Approximate values from a learned model for real and hypothetical materials.

compound	method	remark	electron barrier [eV]
L12 HfIr3(100)/rhombohedral NaTmS2(10-14) contact	ML-r2SCAN+rVV10 with HSE06 band edges	this method failed a lab check; 4f levels left out	0.79